Surrogate-model predictions

[ML-estimated HSE06] lanthanum aluminate in R-3c, #167, Cr diffusing interstitially, rhombohedral, 3+ charge state: migration barrier = 2.2 eV
[ML-r2SCAN] yttrium oxide in Ia-3, #206, P diffusing interstitially, bixbyite, 5+ charge state: migration barrier = 2.52 eV
[ML-HSE06] AlN in P63mc, Mo migration by the interstitial mechanism, wurtzite, charge 0: migration barrier = 2.32 eV
[ML-estimated r2SCAN] hafnium oxide in P21/c, #14, Fe–vacancy pair moving on the Hf sublattice, monoclinic, neutral charge state: migration barrier = 3.04 eV
[estimated r2SCAN] silicon carbide in F-43m, #216, Co diffusing interstitially, 3C, 2+ charge state: migration barrier = 2.44 eV
[estimated r2SCAN] disilicon dinitride oxide in Cmc21, #36, Mn diffusing interstitially, orthorhombic, neutral charge state: migration barrier = 0.42 eV
[surrogate HSE06] ZrSiO4 in I41/amd, Ge migration by the interstitial mechanism, zircon-type, charge +2: migration barrier = 0.63 eV
[ML-r2SCAN] Ag in Fm-3m, Sc migration by the vacancy mechanism, fcc, on Ag's site, paired with a vacancy of Ag: migration barrier = 0.65 eV
[ML-estimated r2SCAN] carbon in Fd-3m, #227, vanadium diffusing interstitially, diamond-cubic, 1- charge state: migration barrier = 3.44 eV
[ML-HSE06] tungsten diselenide in P63/mmc, #194, Ga diffusing interstitially, bulk 2H, 1+ charge state: migration barrier = 1.38 eV
[surrogate r2SCAN] germanium in Fd-3m, #227, Mn–vacancy pair moving on the Ge sublattice, diamond-cubic, 1+ charge state: migration barrier = 0.98 eV
[ML-predicted r2SCAN] yttrium oxyfluoride in R-3m, #166, vanadium diffusing interstitially, rhombohedral, 2+ charge state: migration barrier = 1.58 eV
[estimated r2SCAN] SnO2 in P42/mnm, Si migration by the vacancy mechanism, rutile, on O's site, paired with a vacancy of O, charge 0: migration barrier = 2.66 eV
[ML-predicted r2SCAN] titanium nitride in Fm-3m, #225, Hf–vacancy pair moving on the N sublattice, rock-salt: migration barrier = 3.79 eV
[estimated HSE06] cadmium telluride in F-43m, #216, O–vacancy pair moving on the Te sublattice, zinc-blende, neutral charge state: migration barrier = 1.86 eV
[surrogate r2SCAN] calcium fluoride in Fm-3m, #225, Al diffusing interstitially, fluorite-type, 1- charge state: migration barrier = 0.9 eV
[ML-HSE06] cuprous oxide in Pn-3m, #224, In diffusing interstitially, cuprite, 3+ charge state: migration barrier = 0.64 eV
[estimated r2SCAN] tungsten in Im-3m, #229, Se–vacancy pair moving on the W sublattice, bcc: migration barrier = 2.06 eV
[ML-estimated r2SCAN] Y3Al5O12 in Ia-3d, N migration by the interstitial mechanism, garnet, charge +1: migration barrier = 1.29 eV
[ML-HSE06] AlAs in F-43m, Sb migration by the interstitial mechanism, zinc-blende, charge 0: migration barrier = 0.94 eV
[ML-estimated r2SCAN] alumina in R-3c, #167, Te diffusing interstitially, corundum, 6+ charge state: migration barrier = 5 eV
[ML-predicted r2SCAN] scandium oxide in Ia-3, #206, W–vacancy pair moving on the Sc sublattice, bixbyite, 2- charge state: migration barrier = 3.16 eV
[ML-r2SCAN] zinc oxide in P63mc, #186, Mo diffusing interstitially, wurtzite, 4+ charge state: migration barrier = 1.27 eV
[ML-predicted r2SCAN] zinc sulfide in F-43m, #216, Co diffusing interstitially, zinc-blende, 2+ charge state: migration barrier = 0.52 eV
[ML-r2SCAN] cobalt disilicide in Fm-3m, #225, Fe–vacancy pair moving on the Si sublattice, fluorite-type: migration barrier = 1.97 eV
[ML-predicted HSE06] zinc selenide in F-43m, #216, Nb–vacancy pair moving on the Zn sublattice, zinc-blende, 2- charge state: migration barrier = 1.65 eV
[ML-HSE06] WS2 in P63/mmc, Pd migration by the interstitial mechanism, bulk 2H, charge 0: migration barrier = 1.13 eV
[ML-predicted r2SCAN] silica in P3221, #154, Cr diffusing interstitially, α-quartz, 3+ charge state: migration barrier = 0.48 eV
[ML-r2SCAN] beryllium oxide in P63mc, #186, Pd diffusing interstitially, wurtzite, neutral charge state: migration barrier = 0.57 eV
[ML-predicted r2SCAN] hafnium silicate in I41/amd, #141, Se–vacancy pair moving on the O sublattice, zircon-type, 2+ charge state: migration barrier = 2.95 eV
[surrogate r2SCAN] zirconium nitride in Fm-3m, #225, Sn–vacancy pair moving on the N sublattice, rock-salt: migration barrier = 4.24 eV
[estimated r2SCAN] zirconia in P21/c, #14, W diffusing interstitially, monoclinic, 3+ charge state: migration barrier = 2.76 eV